Y₂AuSi₃ (#70) by ML-r²SCAN → formation enthalpy -0.84 eV atom⁻¹